interface of Ba<sub>0.5</sub>Pb<sub>0.5</sub>TiO<sub>3</sub> with Ba<sub>0.5</sub>Sr<sub>0.5</sub>TiO<sub>3</sub> (substrate: K<sub>0.5</sub>Ag<sub>0.5</sub>NbO<sub>3</sub>(001))
functional: an ML model of a dielectric-dependent hybrid + spin-orbit coupling
remark: this method failed a lab check
electron barrier from the first layer into the second: 0.1 eV

orthorhombic Mo<sub>3</sub>Al<sub>2</sub>O<sub>12</sub>, H in an interstitial position (H<sub>i</sub>)
functional: an ML model of the study of a defect (r2SCAN, against HSE06's band edges)
remark: further charges may be stable
defect's formation energy in mid-gap, under the growth that favours it: 0.5 eV

AgNaCsBr<sub>3</sub> in Cmcm
functional: ML-r2SCAN+rVV10
electron effective mass: 0.4 electron masses

IrTe<sub>2</sub>/1L HfSe<sub>2</sub>
functional: ML-r2SCAN+rVV10
unrelaxed work of separation: 0.3 J/m²

GeSi<sub>2</sub>O<sub>6</sub> in C2/c, Co-on-O substitution (CoO)
functional: ML-DFT-HSE06
remark: further charges may be stable
transition level above valence band (0/-1): 5.4 eV

Ni<sub>3</sub>B(011) deposited on hexagonal BN(0001)
functional: ML-r2SCAN+rVV10 with HSE06 band edges
remark: this method failed a lab check
electron barrier: 2.5 eV

PuFePbO<sub>6</sub> in P-31c
functional: ML-r2SCAN+U and HSE06
static dielectric constant: 27

RhTe<sub>2</sub> on a SiGe(100) substrate
functional: ML-r2SCAN with HSE06 band edges
remark: this method failed a lab check
electron barrier: 0.7 eV

VBeTe<sub>3</sub> (01-12) surface in R-3
functional: ML-r2SCAN+rVV10
work function: 5.2 eV

AlFeY<sub>4</sub> in F-43m, aluminum–iron anti-site defect pair, charge: 0
functional: ML-DFT-r2SCAN
energy to exchange two nearby atoms: 0.5 eV

interface of β-Al<sub>0.5</sub>In<sub>0.5</sub>GaO<sub>3</sub> with β-Al<sub>1.5</sub>Ga<sub>0.5</sub>O<sub>3</sub> (substrate: β-Al<sub>0.5</sub>In<sub>0.25</sub>Ga<sub>1.25</sub>O<sub>3</sub>(010))
functional: an ML model of a dielectric-dependent hybrid + spin-orbit coupling
remark: this method failed a lab check
electron barrier from the first layer into the second: 1.5 eV

GaSe in P63/mmc, N on Se's site
functional: ML-r2SCAN+rVV10 with HSE06 band edges
remark: further charges may be stable
transition level above valence band (0/-1): 0.2 eV

NbIr(110) deposited on CuGaTe<sub>2</sub>(103)
functional: ML-r2SCAN+rVV10 with HSE06 band edges
remark: this method failed a lab check
electron barrier: 0.8 eV

Na<sub>5</sub>As<sub>4</sub> in I4/m, neutral As vacancy (VAs), As-rich limit
functional: ML-r2SCAN+rVV10
formation energy: 1.0 eV

Eu<sub>8</sub>I<sub>8</sub>Br<sub>3</sub>Cl<sub>21</sub> in P-42m
functional: ML-DFT-HSE06
predicted band gap: 0.0 eV

Pt<sub>7</sub>Se<sub>4</sub> (011) surface in P2<sub>1</sub>2<sub>1</sub>2
functional: ML-RPBE
adsorption energy of C by RPBE: 2.8 eV

AgRh<sub>2</sub>Cs (116) surface in I4/mmm
functional: ML-DFT-r2SCAN
work function: 2.6 eV

Pd<sub>3</sub>NbTa<sub>2</sub> (201) surface in Pmma
functional: an ML model of the study of adsorption in HSE06+D4 (starting from r2SCAN's structures)
adsorption energy of CO by HSE06+D4: -2.6 eV

LaNaLi<sub>2</sub>Br<sub>6</sub> in Fm-3m
functional: ML-r2SCAN+rVV10
predicted band gap: 4.3 eV

silicon boron oxynitride glass (Si<sub>0.6</sub>B<sub>0.4</sub>O<sub>0.703</sub>N<sub>0.731</sub>)
functional: ML-r2SCAN with HSE06's shift
remark: a learned potential made the glass; this method failed a lab check
predicted Tauc gap: 5.0 eV

Mn<sub>3</sub>BC in I4/mcm, neutral C vacancy (VC), C-rich limit
functional: ML-DFT-r2SCAN
formation energy: 0.6 eV

YPO<sub>4</sub> (100) surface in I4<sub>1</sub>/amd, from the bulk band edges
functional: ML-DFT-r2SCAN
ionization energy: 8.1 eV

largely disordered AlLu on amorphous ZrO2
functional: ML-DFT-r2SCAN
remark: a learned potential made the glass
unrelaxed work of separation: 4.2 J/m²

interface of β-Al<sub>0.75</sub>Ga<sub>1.25</sub>O<sub>3</sub> with β-Al<sub>0.25</sub>In<sub>0.5</sub>Ga<sub>1.25</sub>O<sub>3</sub> (substrate: β-Ga<sub>2</sub>O<sub>3</sub>(−201))
functional: an ML model of a dielectric-dependent hybrid + spin-orbit coupling
remark: this method failed a lab check
hole barrier from the first layer into the second: -0.5 eV